These calculated values have been blurred a little, so none is exact

With approximate HSE, we obtain for an O-site vacancy next to Ca at the Ga position in monoclinic Ga2O3 a binding energy (positive if they attract) (Ca_Ga(+1) + v_O(+2) → Ca_Ga–v_O(+3)) of 0.24 eV. With approximate HSE, we obtain for B on Si's site next to Ga on Si's site in α-quartz SiO2 [P3221] a binding energy (positive if they attract) (B_Si(0) + Ga_Si(-1) → B_Si–Ga_Si(-1)) of 0.63 eV. Calculations on H at an interstitial site next to an O-site vacancy in A-La2O3 with approximate HSE (remark: the atom fills the vacancy) yield a binding energy (positive if they attract) (v_O(+2) + H_i(-1) → v_O–H_i(+1)) of 1.44 eV. Calculations on Zn at the Ga position next to Te at the As position in AsGa with approximate HSE yield a binding energy (positive if they attract) (Te_As(+1) + Zn_Ga(-1) → Te_As–Zn_Ga(0)) of 0.33 eV. Calculations on Sc on Zr's site next to Ti on Zr's site in monoclinic ZrO2 [P21/c] with approximate HSE yield a binding energy (positive if they attract) (between neutral defects) of 0.09 eV. Calculations on Cd at the Ga position next to Cd at the Ga position in GaN with approximate HSE yield a binding energy (positive if they attract) (Cd_Ga(-1) + Cd_Ga(0) → Cd_Ga–Cd_Ga(-1)) of 0.18 eV. With approximate HSE, we obtain for H at an interstitial site next to N at the O position in rhombohedral AlLaO3 [R-3c] a binding energy (positive if they attract) (N_O(-1) + H_i(-1) → N_O–H_i(-2)) of -0.1 eV. With approximate HSE, we obtain for a substitutional Si atom next to a substitutional N atom in cubic diamond (C) a binding energy (positive if they attract) (Fermi level at the valence band's top) of 1.35 eV. Calculations on a Ga-site vacancy next to Si at the Ga position in GaP with approximate HSE (remark: Si_Ga–v_Ga can rearrange into a lower defect; v_Ga can rearrange into a lower defect) yield a binding energy (positive if they attract) (Fermi level at mid-gap) of 1.17 eV. With approximate HSE, we obtain for As on Ge's site next to Sb on Ge's site in rutile GeO2 [P42/mnm] a binding energy (positive if they attract) (As_Ge(-1) + Sb_Ge(+1) → As_Ge–Sb_Ge(0)) of 0.25 eV. Calculations on K on Sn's site next to a vacancy of O in α-SnO [P4/nmm] with approximate HSE yield a binding energy (positive if they attract) (Fermi level at the conduction band's bottom) of 0.07 eV. With approximate HSE, we obtain for Si at the B position next to C at the B position in c-BN a binding energy (positive if they attract) (between neutral defects) of 2.9 eV. Calculations on a substitutional Sn atom next to a substitutional Sn atom in Si with approximate HSE yield a binding energy (positive if they attract) (between neutral defects) of -0.32 eV. Calculations on F at an interstitial site next to P at the C position in 4H-CSi [P63mc] with approximate HSE yield a binding energy (positive if they attract) (Fermi level at the conduction band's bottom) of 0.88 eV. With approximate HSE, we obtain for a Si-site vacancy next to P at the Si position in β-N4Si3 (remark: P_Si–v_Si can rearrange into a lower defect; v_Si(-4) may not be converged; v_Si can rearrange into a lower defect) a binding energy (positive if they attract) (P_Si(+1) + v_Si(-4) → P_Si–v_Si(-3)) of 2.75 eV. Calculations on F at the O position next to Al at the Hf position in monoclinic HfO2 [P21/c] with approximate HSE yield a binding energy (positive if they attract) (between neutral defects) of 5.61 eV. With approximate HSE, we obtain for O at an interstitial site next to a substitutional B atom in Ge a binding energy (positive if they attract) (B_Ge(-1) + O_i(0) → B_Ge–O_i(-1)) of 0.82 eV. With approximate HSE, we obtain for Ag on Zn's site next to interstitial Zn in wurtzite ZnO [P63mc] a binding energy (positive if they attract) (Ag_Zn(-1) + Zn_i(+2) → Ag_Zn–Zn_i(+1)) of 1.51 eV. Calculations on Zn at the In position next to N at the O position in cubic In2O3 with approximate HSE yield a binding energy (positive if they attract) (N_O(+3) + Zn_In(-1) → N_O–Zn_In(+2)) of 2.77 eV. With approximate HSE, we obtain for Nb on W's site next to a vacancy of W in 2H-WS2 [P63/mmc] a binding energy (positive if they attract) (between neutral defects) of 0.35 eV. With approximate HSE, we obtain for N at the O position next to N at the O position in zircon-type HfO4Si a binding energy (positive if they attract) (N_O(0) + N_O(+1) → N_O–N_O(+1)) of 2.31 eV. Calculations on Mg at the Hf position next to Mg at the Hf position in HfO4Zr [Pc] (alloy in an ordered configuration) with approximate HSE (remark: Mg_Hf–Mg_Hf(-4) can rearrange into a lower defect; Mg_Hf–Mg_Hf(-4) may not be converged) yield a binding energy (positive if they attract) (Mg_Hf(-2) + Mg_Hf(-2) → Mg_Hf–Mg_Hf(-4)) of -0.84 eV. With approximate HSE, we obtain for Si at the Sc position next to Si at the Sc position in bixbyite O3Sc2 a binding energy (positive if they attract) (between neutral defects) of 0.92 eV. With approximate HSE, we obtain for Ca at the Al position next to Be at the Al position in AlN a binding energy (positive if they attract) (Be_Al(-1) + Ca_Al(0) → Be_Al–Ca_Al(-1)) of 0.77 eV. With approximate HSE, we obtain for a germanium divacancy in zinc-blende GeSi (alloy in an ordered configuration) (remark: v_Ge–v_Ge(-2) can rearrange into a lower defect; a lower state of v_Ge–v_Ge(-2) may be missing; v_Ge(-3) can rearrange into a lower defect) a binding energy (positive if they attract) (Fermi level at the conduction band's bottom) of 0.7 eV. With approximate HSE, we obtain for Mg on Cu's site next to Zn on Cu's site in Cu2O [Pn-3m] (remark: the host may rearrange around Mg_Cu–Zn_Cu(0)) a binding energy (positive if they attract) (Fermi level at mid-gap) of 0.77 eV. Calculations on Hf at the Al position next to Ca at the Al position in corundum (Al2O3) with approximate HSE yield a binding energy (positive if they attract) (Fermi level at mid-gap) of 1.01 eV. Calculations on Zr at the Y position next to Si at the Y position in cubic O3Y2 with approximate HSE yield a binding energy (positive if they attract) (Fermi level at the host's own trapped hole's level) of 0.16 eV. With approximate HSE, we obtain for Nb at the Mo position next to F at the S position in molybdenite (MoS2) [P63/mmc] a binding energy (positive if they attract) (F_S(+1) + Nb_Mo(-1) → F_S–Nb_Mo(0)) of 0.95 eV. With approximate HSE, we obtain for N at the O position next to Al at the Si position in O4SiZr [I41/amd] (remark: the host may rearrange around Al_Si–N_O(+2)) a binding energy (positive if they attract) (Al_Si(-1) + N_O(+3) → Al_Si–N_O(+2)) of 3.03 eV. With approximate HSE, we obtain for Ti on Mg's site next to a vacancy of O in MgO [Fm-3m] a binding energy (positive if they attract) (Ti_Mg(+1) + v_O(+1) → Ti_Mg–v_O(+2)) of -0.21 eV.